Predictions of a model fitted to DFT (not calculations).

We ran ML-r2SCAN+rVV10 with HSE06 band edges on Te on Hg's site in Mg2Hg2Te3Se in C2 (remark: further charges may be stable) and found that its ε(+/0) − E_v is 0.5 eV.

We ran ML-G0W0 with spin-orbit coupling on SrLaAsS in P-1 and found that its predicted bandgap energy is 1.4 eV.

We ran ML-r2SCAN on monoclinic Mn-Ir-Ni compound MnIr6Ni2 in C2/m, monoclinic and found that its plasma energy is 3.4 eV.

We ran ML-r2SCAN+rVV10 on two-layer NbS4I (remark: this method failed a lab check) and found that its work of separation W_sep is 0.25 J m-2.

We ran ML-r2SCAN on orthorhombic strontium manganese sulfide (SrMn3S4) in Pma2, orthorhombic and found that its formation energy is -1.4 eV atom⁻¹.

We ran an ML model of a dielectric-dependent hybrid + SOC on La0.5Y0.5Al0.5Sc0.5O3/SrSnO3, pseudomorphic on La0.5Y0.5Al0.5Sc0.5O3(001) (remark: this method failed a lab check) and found that its conduction-band offset (second layer minus the first layer) is -2.7 eV.

We ran ML-r2SCAN+rVV10 on amorphous germanium-antimony-tellurium (8 at.% Ge, 8 at.% Sb and 84 at.% Te) (remark: a learned potential made the glass) and found that its per-atom formation energy is 0.1 eV atom⁻¹.

When trigonal BaZn(CO3)2 in P-3c1, trigonal is calculated with ML-r2SCAN, the predicted bandgap energy is 4.3 eV.

When a S dopant on a N site (SN) in monoclinic Zr2TeN2 in C2/m, monoclinic is calculated with an ML model of the study of a defect (r2SCAN, against HSE06's band edges) (remark: further charges may be stable), the mid-gap defect formation energy in the most favourable chemical-potential limit is 1.3 eV.

When the (10-12) surface of hexagonal cerium nickel phosphide (CeNiP) in P6_3/mmc, hexagonal is calculated with ML-RPBE, the C adsorption energy (RPBE) is 2.3 eV.

When a Be dopant on a B site (BeB) in trigonal BiB2O4F in P3_2, trigonal is calculated with ML-DD-RSH-CAM (remark: further charges may be stable), the acceptor ionization energy (0/-) is 1.8 eV.

When tetragonal yttrium titanium manganese silicide (YTiMn2Si2) in P4mm, tetragonal is calculated with ML-r2SCAN, the predicted bandgap energy is 0.0 eV.

When hexagonal As2S3 in P6_3, hexagonal is calculated with ML-HSE06, the predicted bandgap energy is 2.7 eV.

When FeRuIrGe in P21/m is calculated with ML-r2SCAN, the plasma energy is 3.7 eV.

We ran ML-r2SCAN on tetragonal Ca2IrSiC in P4/mmm, tetragonal and found that its modulus of rigidity (G) is 52 GPa.

When amorphous hafnium-antimony-selenium-sulfur (27 at.% Hf, 24 at.% Sb, 46 at.% Se and 3 at.% S) is calculated with ML-r2SCAN+rVV10 (remark: a learned potential made the glass), the per-atom formation energy is -0.9 eV atom⁻¹.

When CaMg2Ag4 in I4/mmm is calculated with ML-r2SCAN, the plasma energy is 5.8 eV.

When Ta2C in Fd-3m is calculated with ML-r2SCAN, the electron-phonon resistivity at 300 K is 27 μΩ-cm.

When amorphous Si22.5La12.2Sc2.2O56.2N6.9 is calculated with ML-r2SCAN (remark: a learned potential made the glass), the ΔE_form is -3.0 eV atom⁻¹.

We ran ML-r2SCAN with HSE06 band edges on a VPt3 contact to AlP(110) (remark: this method failed a lab check) and found that its φ_Bn is 0.8 eV.

We ran ML-DD-r2SCANH with spin-orbit coupling on orthorhombic Rb2Pt(CN)4 in Imma, orthorhombic and found that its predicted bandgap energy is 5.2 eV.

When the (110) surface of NaYW2O8 in P2/c (from the bulk band edges) is calculated with ML-HSE06, the ionization potential (IP) is 8.9 eV.

We ran ML-r2SCAN on tetragonal titanium iron germanide (TiFe4Ge6) in I-42m, tetragonal and found that its modulus of rigidity (G) is 87 GPa.

When antisite Ag on the Cd sublattice (AgCd) in tetragonal AgCd2BS4 in I-42m, tetragonal is calculated with ML-HSE06 (remark: further charges may be stable), the acceptor ionization energy (0/-) is 0.5 eV.